crystal & symmetry & theory & elastic shear modulus [GPa] \\
\hline
monoclinic Sr3MgSn3 & C2/m & ML-r2SCAN & 25.2 \\
orthorhombic AuNi3 & Pmmm & ML-r2SCAN & 66 \\
trigonal Co3NiB4W4 & P-3m1 & ML-r2SCAN & 173 \\
cubic FrRaHgSb & F-43m & ML-r2SCAN & 10.7 \\
orthorhombic BaSrBiN2 & Pmmm & ML-r2SCAN & 14.7 \\
Na2ZnSn2S6 & Fdd2 & ML-r2SCAN+rVV10 & 11.9 \\
triclinic Co5Nb2Si2O14 & P-1 & ML-r2SCAN+U+rVV10 & 54 \\
tetragonal ScGaB4 & I4/mmm & ML-r2SCAN & 97 \\
tetragonal LiAl2VN4 & I-42m & ML-r2SCAN & 92 \\
cubic SrKPd4 & F-43m & ML-r2SCAN & 33.3 \\
monoclinic Zr2In3Ga4Si3Ge3 & Pm & ML-r2SCAN & 41.6 \\
triclinic Cs4Sc7Th5Ge10Se14 & P1 & ML-r2SCAN & 20.3 \\